Machine-learning estimates for materials that may not exist (not first-principles results)

[ML-r2SCAN+rVV10] amorphous Si63Y34La3 oxide (remark: a learned potential made the glass): average bond length = 1.973 Å
[ML-r2SCAN+rVV10] a-Se0.69Si0.31 (remark: a learned potential made the glass): average bond length = 2.292 Å
[ML-r2SCAN+rVV10] amorphous Ge45Ta29Zr26 oxide (remark: a learned potential made the glass): average bond length = 1.935 Å
[ML-r2SCAN+rVV10] a-Ta0.52Si0.38C0.1 (mass density 2.415 g cm⁻³) (remark: a learned potential made the glass): average bond length = 2.328 Å
[ML-r2SCAN+rVV10] amorphous aluminum lutetium oxynitride (Lu/(Al+Lu) = 0.22, N/(N+O) = 0.19) (remark: a learned potential made the glass): average bond length = 1.949 Å
[ML-r2SCAN+rVV10] a-Ti0.72La0.15Nb0.13O1.99 (remark: a learned potential made the glass): average bond length = 2.067 Å
[ML-r2SCAN+rVV10] amorphous As76Al16Ca8 oxide (remark: a learned potential made the glass): average bond length = 1.857 Å
[ML-r2SCAN+rVV10] amorphous As49Ge26Te25 (remark: a learned potential made the glass): average bond length = 2.546 Å
[ML-r2SCAN+rVV10] a-Hf0.75B0.14Ba0.11O1.82 (remark: a learned potential made the glass): average bond length = 2.171 Å
[ML-r2SCAN+rVV10] a-In0.49Sn0.36Hf0.08Ga0.07O1.72 (remark: a learned potential made the glass): average bond length = 2.105 Å
[ML-r2SCAN+rVV10] amorphous Hf77W19Zr4 oxide (remark: a learned potential made the glass): average bond length = 2.062 Å
[ML-r2SCAN meta-GGA] a-Ni0.55B0.45 (remark: a learned potential made the glass): average bond length = 2.252 Å
[ML-r2SCAN+rVV10] amorphous N36Al25Ti23Lu16 oxide (remark: a learned potential made the glass): average bond length = 1.903 Å
[ML-r2SCAN+rVV10] amorphous Y65Mo21Al14 oxide (remark: a learned potential made the glass): average bond length = 2.183 Å
[ML-r2SCAN+rVV10] a-Al0.33Y0.25Sc0.21Ti0.21O1.6 (remark: a learned potential made the glass): average bond length = 2.056 Å
[ML-r2SCAN+rVV10] a-Te0.43Sb0.32As0.17Se0.08 (remark: a learned potential made the glass): average bond length = 2.792 Å
[ML-r2SCAN+rVV10] amorphous Ge23Sn9S68 (remark: a learned potential made the glass): average bond length = 2.287 Å
[ML-r2SCAN+rVV10] amorphous P25Se75 (remark: a learned potential made the glass): average bond length = 2.308 Å
[ML-r2SCAN+rVV10] amorphous In63Zn26Sn11 oxide (remark: a learned potential made the glass): average bond length = 2.116 Å
[ML-r2SCAN+rVV10] amorphous Ge5Se61Te34 (remark: a learned potential made the glass): average bond length = 2.535 Å
[ML-r2SCAN meta-GGA] a-P0.77Si0.12B0.11 (remark: a learned potential made the glass): average bond length = 2.250 Å
[ML-r2SCAN meta-GGA] a-Fe0.42B0.37P0.11Co0.1 (remark: a learned potential made the glass): average bond length = 2.321 Å
[ML-r2SCAN+rVV10] amorphous Sn49Zn41Ga10 oxide (remark: a learned potential made the glass): average bond length = 2.029 Å
[ML-r2SCAN+rVV10] a-Si0.58Ta0.39N0.03 (mass density 2.496 g cm⁻³) (remark: a learned potential made the glass): average bond length = 2.300 Å